Predictions of a model fitted to DFT for possibly hypothetical materials (not first-principles results).

SrIrO3 (space group C2/c) by ML-r2SCAN → intraband plasma frequency 1.69 eV
crystalline Nb3HfN4 on amorphous ZrO2 with 2 O/nm² between them by ML-r2SCAN (remark: a learned potential made the glass; this method failed a lab check) → eWF 4.12 eV
Li2CrInS4 (space group P2/m) by ML-HSE06 → predicted band gap 2.31 eV
CdInPS (space group R3m), point defect S_P by ML-HSE06 (remark: further charges may be stable) → (+/0) donor level above the valence band 1.57 eV
BaZr6TiZn6SnPd2 (space group Cmmm), (151) surface by ML-r2SCAN → E_vac − E_F 3.54 eV
ZrTi3As2 (space group P213) by ML-r2SCAN → bulk modulus K 141 GPa
K0.5Ag0.5Ta0.75Nb0.25O3/AgTaO3 heterostructure grown on Ba0.5Pb0.5TiO3(001) by an ML model of a dielectric-dependent hybrid + spin-orbit coupling (remark: this method failed a lab check) → ΔE_v (K0.5Ag0.5Ta0.75Nb0.25O3 relative to AgTaO3) -0.31 eV
Y12ZnC2N3 (space group Pmn21) by ML-r2SCAN → enthalpy of formation -0.77 eV/atom
bcc W(110) on top of IrO2(100) by ML-r2SCAN+rVV10 (remark: this method failed a lab check) → work of separation 5.07 J/m2
CeNiC2 (space group Amm2) by ML-r2SCAN → resistivity ρ at 300 K 95 μΩ·cm
In0.75Ga0.25As0.625P0.375/Ga0.5625In0.4375Sb heterostructure grown on InAs(001) by ML-HSE06 + spin-orbit coupling (remark: this method failed a lab check) → ΔE_c (In0.4375Ga0.5625Sb relative to In0.75Ga0.25As0.625P0.375) 0.62 eV
ScNiMg (space group P63/mmc) by ML-r2SCAN → resistivity ρ at 300 K 23.5 μΩ·cm
Ba2Al7(110) surface (space group C2/m) by ML-r2SCAN → E_vac − E_F 2.92 eV
NdIn2Ru9O18 (space group Cmmm) by ML-HSE06 (remark: without LO-TO splitting) → top zone-centre optical mode 713 cm⁻¹
amorphous 40.5La2O3–41.3SiO2–18.3Al2O3 (mol%) by ML-r2SCAN (remark: a learned potential made the glass) → predicted E_g including tail states 4.36 eV
rubidium hexachloropalladate(IV) (space group Fm-3m), point defect V_Pd by ML-HSE06 (remark: further charges may be stable) → (+/0) donor level above the valence band 1.13 eV
Ta5C6 (space group P3112) by ML-r2SCAN → enthalpy of formation -0.55 eV/atom
K3AsSe4 (space group R3c), (11-20) surface by ML-r2SCAN → VBM depth below vacuum 4.05 eV
MoCr4Ir (space group F-43m) by ML-r2SCAN, from the Fermi surface → average plasma frequency 3.87 eV
Ca2Co(CO3)F5 (space group P21/c) by ML-r2SCAN+U → m_h* 17.7 m0
carbon (space group P63/mmc), dilute Hf dopant by ML-r2SCAN+rVV10 → solution energy relative to the elemental solute 5.04 eV
a-Ge4Se64Te32 by ML-r2SCAN+rVV10 (remark: a learned potential made the glass) → formation energy E_f 0.07 eV/atom
CaZn14NiO16 (space group Cmcm) by ML-r2SCAN+U → bulk modulus K 162 GPa
Mg3Ag12Al(110) surface (space group P4/mmm) by ML-r2SCAN → CO adsorption energy using the regularized-restored SCAN (r²SCAN) functional -0.54 eV